These calculated values have been blurred a little, so none is exact

Crystal & Space group & Case & Functional & Remark & Result \\
\hline
Ge-I & - & substitutional tin dopant paired with a substitutional boron dopant (Sn_Ge–B_Ge) & approximate HSE06 & - & binding energy (positive if they attract) (Fermi level at the conduction band's bottom) 0.19 eV \\
wurtzite GaN & P63mc & interstitial fluorine atom paired with sulfur incorporated on the nitrogen sublattice (F_i–S_N) & approximate HSE06 & F_i can rearrange into a lower defect & binding energy (positive if they attract) (between neutral defects) 3.48 eV \\
α-quartz SiO2 & - & tin incorporated on the silicon sublattice paired with hafnium incorporated on the silicon sublattice (Sn_Si–Hf_Si) & approximate HSE06 & - & binding energy (positive if they attract) (Hf_Si(0) + Sn_Si(0) → Hf_Si–Sn_Si(0)) -0.24 eV \\
wurtzite AlN & P63mc & Ti on Al's site next to Y on Al's site & approximate HSE06 & - & binding energy (positive if they attract) (Ti_Al(-1) + Y_Al(0) → Ti_Al–Y_Al(-1)) 0.28 eV \\
bixbyite In2O3 & Ia-3 & C on O's site next to Mo on In's site & approximate HSE06 & C_O–Mo_In(+6) has rearranged away from the named sites; C_O–Mo_In(+6) may not be converged; the host may rearrange around C_O–Mo_In(+6); the host may rearrange around C_O(+4); a level of C_O–Mo_In may be missing & binding energy (positive if they attract) (C_O(+4) + Mo_In(+2) → C_O–Mo_In(+6)) -2.67 eV \\
HfZrO4 & Pc & zirconium vacancy paired with silicon incorporated on the hafnium sublattice (V_Zr–Si_Hf), alloy in an ordered configuration & approximate HSE06 & Si_Hf–v_Zr(0) can rearrange into a lower defect; the host may rearrange around Si_Hf–v_Zr(0); Si_Hf–v_Zr can rearrange into a lower defect; v_Zr(0) can rearrange into a lower defect; the host may rearrange around v_Zr(0); v_Zr can rearrange into a lower defect & binding energy (positive if they attract) (between neutral defects) 1.17 eV \\
4H-SiC & - & silicon antisite on the carbon site paired with a carbon antisite on the silicon site (Si_C–C_Si) & approximate HSE06 & - & binding energy (positive if they attract) (between neutral defects) 2.05 eV \\
zinc-blende GaAs & F-43m & vacancy of As next to a vacancy of Ga & approximate HSE06 & v_As can rearrange into a lower defect; v_Ga can rearrange into a lower defect & binding energy (positive if they attract) (between neutral defects) 2.59 eV \\
diamond cubic Si & Fd-3m & interstitial fluorine atom paired with a substitutional gold dopant (F_i–Au_Si) & approximate HSE06 & - & binding energy (positive if they attract) (between neutral defects) 1.7 eV \\
cassiterite (SnO2) & - & interstitial hydrogen atom paired with the oxygen vacancy (H_i–V_O) & approximate HSE06 & the atom fills the vacancy & binding energy (positive if they attract) (between neutral defects) 0.92 eV \\
wurtzite BeO & P63mc & B on Be's site next to B on Be's site & approximate HSE06 & - & binding energy (positive if they attract) (B_Be(+1) + B_Be(+1) → B_Be–B_Be(+2)) -0.48 eV \\
monoclinic HfO2 & P21/c & strontium incorporated on the hafnium sublattice paired with magnesium incorporated on the hafnium sublattice (Sr_Hf–Mg_Hf) & approximate HSE06 & the host may rearrange around Mg_Hf–Sr_Hf(-2) & binding energy (positive if they attract) (Mg_Hf(0) + Sr_Hf(-2) → Mg_Hf–Sr_Hf(-2)) 1.04 eV \\
β-Ga2O3 & - & hafnium incorporated on the gallium sublattice paired with carbon incorporated on the oxygen sublattice (Hf_Ga–C_O) & approximate HSE06 & - & binding energy (positive if they attract) (C_O(-2) + Hf_Ga(+1) → C_O–Hf_Ga(-1)) 0.88 eV \\
C & Fd-3m & substitutional arsenic dopant paired with a substitutional aluminum dopant (As_C–Al_C) & approximate HSE06 & - & binding energy (positive if they attract) (between neutral defects) 3.58 eV \\
zincblende CdTe & F-43m & phosphorus incorporated on the tellurium sublattice paired with arsenic incorporated on the tellurium sublattice (P_Te–As_Te) & approximate HSE06 & - & binding energy (positive if they attract) (between neutral defects) 0.4 eV \\
monoclinic ZrO2 & P21/c & F on O's site next to Y on Zr's site & approximate HSE06 & - & binding energy (positive if they attract) (F_O(+1) + Y_Zr(-1) → F_O–Y_Zr(0)) 0.5 eV \\
alpha-quartz GeO2 & P3121 & interstitial hydrogen atom paired with fluorine incorporated on the oxygen sublattice (H_i–F_O) & approximate HSE06 & - & binding energy (positive if they attract) (Fermi level at the host's own trapped hole's level) -0.3 eV \\
α-Al2O3 & - & oxygen vacancy paired with carbon incorporated on the oxygen sublattice (V_O–C_O) & approximate HSE06 & C_O–v_O(+5) can rearrange into a lower defect; C_O–v_O(+5) may not be converged & binding energy (positive if they attract) (C_O(+3) + v_O(+2) → C_O–v_O(+5)) -1.59 eV \\
HfSiO4 & I41/amd & B on Si's site next to Si on Hf's site & approximate HSE06 & - & binding energy (positive if they attract) (B_Si(-1) + Si_Hf(-2) → B_Si–Si_Hf(-3)) -0.09 eV \\
wurtzite ZnO & - & oxygen vacancy paired with indium incorporated on the zinc sublattice (V_O–In_Zn) & approximate HSE06 & - & binding energy (positive if they attract) (Fermi level at mid-gap) -0.41 eV \\